Estimates for ideal, clean interfaces

Q: What does ML-predicted r²SCAN+rVV10 give for cubic ScAl3(110) grown on cubic InSb(110) (remark: this method failed a lab check: work of separation)?
A: The work of separation is 1.36 J/m².

Task: estimate the ML-predicted r²SCAN+rVV10 result for hexagonal LaGa2(0001) grown on cubic ThN(100).
Answer: work of separation 2.04 J/m²

Task: estimate the ML-predicted r²SCAN+rVV10 result for cubic TmMg(100) grown on rhombohedral LaAlO3(01-12) (remark: this method failed a lab check: work of separation).
Answer: work of separation 1.73 J/m²

Task: estimate the ML-predicted r²SCAN+rVV10 result for Ccce AuSn4(110) on P43212 Y2Ge2O7(001) (remark: this method failed a lab check: work of separation).
Answer: work of separation 0.75 J/m²